compound & symmetry & case & method & ionization potential [eV] \\
\hline
Ca3SiGe2Se8 & Pmc21 & (010) surface & ML-r2SCAN+rVV10 & 5.51 \\